Estimated by a model fitted to DFT

When a complex of substitutional As on the O site and K in an interstitial position (As(O)–Kᵢ) in alpha-quartz SiO₂ (P3₂21) is calculated with surrogate HSE06 hybrid DFT (remark: shallow levels aren't counted), the E(0/−2) - E_VBM is 7.16 eV. We ran ML-predicted HSE06 hybrid DFT on La on Hf's site next to interstitial Mn in monoclinic HfO2 (P21/c) (remark: shallow levels aren't counted) and found that its E(+2/+1) - E_VBM is 2.21 eV. We ran surrogate HSE06 hybrid DFT on a complex of substitutional Re on the Ga site and a Ga vacancy defect (ReGa–VGa) in zinc-blende GaSb (F4̄3m) and found that its E_bind (neutral defects, energy released on pairing) is 1.06 eV. We ran surrogate HSE06 hybrid DFT on a complex of substitutional Se on the O site and substitutional Sn on the Zr site (SeO–SnZr) in m-ZrO₂ (remark: shallow levels aren't counted) and found that its E(+4/+2) - E_VBM is 0.89 eV. We ran estimated HSE06 hybrid DFT on a complex of substitutional Te on the C site and substitutional Y on the Si site (TeC–YSi) in 4H-SiC and found that its E_bind (neutral defects, energy released on pairing) is 2.61 eV. We ran ML-HSE06 hybrid DFT on a complex of substitutional Ge on the Hf site and substitutional Zn on the Zr site (GeHf–ZnZr) in ordered Hf₀.₅Zr₀.₅O₂ (Pc) (alloy with ordered site occupancy) (remark: shallow levels aren't counted) and found that its E(−1/−2) - E_VBM is 1.29 eV. We ran ML-estimated HSE06 hybrid DFT on a complex of substitutional Li on the Ga site and F in an interstitial position (Li(Ga)–Fᵢ) in beta-Ga₂O₃ and found that its E_bind (Li(Ga)[−1] + Fᵢ[−1] → (Li(Ga)–Fᵢ)[−2], energy released on pairing) is 0.61 eV. We ran ML-predicted HSE06 hybrid DFT on a complex of substitutional W on the Al site and C in an interstitial position (W(Al)–Cᵢ) in θ-Al₂O₃ (C2/m) and found that its E_bind (W(Al)[0] + Cᵢ[0] → (W(Al)–Cᵢ)[0], energy released on pairing) is 1.89 eV. We ran ML-HSE06 hybrid DFT on a complex of substitutional As on the Zr site and substitutional Ge on the Si site (AsZr–GeSi) in zircon (ZrSiO₄) and found that its E_bind (As(Zr)[−3] + Ge(Si)[0] → (As(Zr)–Ge(Si))[−3], energy released on pairing) is 0.26 eV. When diffusion of interstitial Ru in zinc-blende GaP (neutral) is calculated with ML-estimated r2SCAN meta-GGA, the migration barrier is 0.89 eV. We ran ML-HSE06 hybrid DFT on a complex of substitutional Al on the B site and substitutional Br on the N site (AlB–BrN) in hexagonal BN (remark: shallow levels aren't counted) and found that its E(−1/−2) - E_VBM is 5.47 eV. When a complex of H in an interstitial position and K in an interstitial position (Hᵢ–Kᵢ) in α-CaF₂ is calculated with estimated HSE06 hybrid DFT (remark: shallow levels aren't counted), the E(+2/0) - E_VBM is 5.49 eV. When a complex of substitutional Fe on the Al site and substitutional Ti on the Al site (FeAl–TiAl) in wurtzite AlN (P6₃mc) is calculated with surrogate HSE06 hybrid DFT, the E_bind (neutral defects, energy released on pairing) is 1.01 eV. When Ti on Ge's site next to interstitial O in α-quartz GeO2 (P3121) is calculated with ML-estimated HSE06 hybrid DFT, the E_bind (Ti(Ge)[0] + Oᵢ[+1] → (Ti(Ge)–Oᵢ)[+1], energy released on pairing) is 0.56 eV. We ran estimated r2SCAN meta-GGA on Ni migration by the interstitial mechanism in TiO2 (P42/mnm) (rutile, charge +1) and found that its migration barrier is 0.72 eV. We ran ML-HSE06 hybrid DFT on Sb on Si's site next to Ta on Si's site in beta-Si3N4 (P63/m) (remark: shallow levels aren't counted) and found that its E_CBM - E(0/−1) is 1.59 eV. When a complex of a monovacancy and Cr in an interstitial position (Vac(C)–Crᵢ) in C (Fd3̄m) is calculated with ML-predicted HSE06 hybrid DFT, the E_bind (Vac(C)[0] + Crᵢ[+1] → (Vac(C)–Crᵢ)[+1], energy released on pairing) is 7.03 eV. We ran ML-estimated HSE06 hybrid DFT on Ge on Y's site next to Sc on Y's site in cubic Y2O3 (Ia-3) and found that its E_bind (Ge(Y)[−1] + Sc(Y)[0] → (Ge(Y)–Sc(Y))[−1], energy released on pairing) is 0.13 eV. We ran ML-HSE06 hybrid DFT on a complex of Co in an interstitial position and N in an interstitial position (Coᵢ–Nᵢ) in diamond cubic Si (remark: shallow levels aren't counted) and found that its E(+1/0) - E_VBM is 0.19 eV. When a complex of substitutional Cu on the Ga site and substitutional Sc on the Ga site (CuGa–ScGa) in wurtzite GaN (P6₃mc) is calculated with estimated HSE06 hybrid DFT, the E_bind (Cu(Ga)[0] + Sc(Ga)[0] → (Cu(Ga)–Sc(Ga))[0], energy released on pairing) is 0.08 eV. When a complex of substitutional Sb on the Mg site and substitutional Ti on the Mg site (SbMg–TiMg) in magnesium oxide MgO (Fm3̄m) is calculated with estimated HSE06 hybrid DFT (remark: shallow levels aren't counted), the E_CBM - E(+3/+2) is 3.9 eV. We ran ML-HSE06 hybrid DFT on the Ge–vacancy pair moving on the Sn sublattice in rutile SnO₂ (-4 charge state) and found that its migration barrier is 2.45 eV. When a complex of substitutional C on the O site and vanadium in an interstitial position in bixbyite In₂O₃ (Ia3̄) is calculated with ML-HSE06 hybrid DFT (remark: shallow levels aren't counted), the E(+3/+1) - E_VBM is 2.03 eV. When the Zn–vacancy pair moving on the Au sublattice in fcc Au is calculated with surrogate r2SCAN meta-GGA, the migration barrier is 0.58 eV.